Surrogate-model predictions

Crystal & System & Theory & Remark & +1/0 level relative to the VBM [eV] \\
\hline
diamond (C) & interstitial N atom directly beside a single C vacancy & ML-estimated HSE06 & shallow levels aren't counted & 1.21 \\